Machine-learning estimates, not calculations

monoclinic CoGe(100) covered by cubic Ir(100) | ML-estimated r2SCAN+rVV10 | work per unit area to separate the interface into two free surfaces: 4.13 J/m²